Rough figures, taken from calculations and perturbed at random

{"formula": "α-quartz SiO2", "case": "B_Si-F_i complex", "xc": "approximate HSE06", "remark": "B_Si–F_i(0) can rearrange into a lower defect; B_Si–F_i can rearrange into a lower defect", "0/-1 level below the conduction band minimum [eV]": 3.75}